Every entry in this file is a machine-learned estimate of what the listed functional would return, not a calculated or measured result. Some random noise has been added.

Using estimated r²SCAN, we find that the segregation energy (negative when the best interface site is more stable than a site inside the semiconductor) for carbon occupying one Si site where PtGe2 meets Si(001) (remark: an idealized interface) is -0.90 eV.
For the energy of segregation (dopant at the optimal interface site minus dopant in the semiconductor) of gallium at a site normally held by Si at the interface of V2B3 on Si(001) (remark: an idealized interface), estimated r²SCAN yields -1.5 eV.
System: the nitrogen-on-Ge substitution at the interface of Ni2Si on Ge(001) (remark: an idealized interface); functional: estimated r²SCAN; segregation energy (final minus initial energy as the dopant leaves the semiconductor interior for the best interface site): about -1.3 eV.
The estimated r²SCAN data give the bulk-to-interface transfer energy (dopant energy at the best interface site minus that in the semiconductor) for the Zn_Ge substitutional defect at the plane of contact between Er3Si5 and Ge(001) (remark: an idealized interface) as about -1.2 eV.
For the interface segregation energy for magnesium on the Si sublattice located at the Si(110)/TaC boundary (remark: an idealized interface), the estimated r²SCAN value is about -2.7 eV.
In estimated r²SCAN, the segregation energy (final minus initial energy as the dopant leaves the semiconductor interior for the best interface site) associated with the H_i defect at the Li/Si(001) interface (remark: an idealized interface) is -1.9 eV.
For the best-site segregation energy (interface minus semiconductor interior) of sulfur on the Ge sublattice at the buried interface of CoSi2 (fluorite type)-covered Ge(111) (remark: an idealized interface), estimated r²SCAN yields about -1.7 eV.
With exchange and correlation described by estimated r²SCAN, the minimum segregation energy (interface minus semiconductor interior, at the most favourable site) for nitrogen at a site normally held by Si at the interface of a-Dy2O3 on SiGe(001) (remark: an idealized interface; a learned potential made the glass) is -2.30 eV.
Density functional theory with estimated r²SCAN puts the energy of segregation (dopant at the optimal interface site minus dopant in the semiconductor) for selenium at a site normally held by Si in the interfacial region of Sc (hcp)/Si(001) (remark: an idealized interface) at -2.7 eV.
Using estimated r²SCAN, we find that the segregation energy (negative when the best interface site is more stable than a site inside the semiconductor) for an interstitial chlorine atom at the interface of Y2Au on Si(001) (remark: an idealized interface) is -5.74 eV.
For one sulfur atom in an interstitial position at the interface of a-HfSiO4 on Si(001) (remark: an idealized interface; a learned potential made the glass), the estimated r²SCAN segregation energy (energy change on moving the dopant from inside the semiconductor to its most stable interface site) is -2.75 eV.
If estimated r²SCAN is used for bismuth on a host lattice site at the interface that Si3Ge(001) forms with a-Al0.5Ca0.5O0.91N0.23 (remark: an idealized interface; a learned potential made the glass), the resulting best-site segregation energy (interface minus semiconductor interior) is about -0.5 eV.
